Calculated results with some random noise added

formula	symmetry	system	functional	remark	result
corundum (Al2O3)	-	F on O's site next to a vacancy of Al	approximate HSE06	the host may rearrange around F_O–v_Al(+1)	ε(+1/0) − E_V 1.11 eV
monoclinic HfO2	P21/c	nearest-neighbour pair of the Sn-on-Hf substitution and N at a site normally held by O	approximate HSE06	-	binding energy of the neutral pair 0.76 eV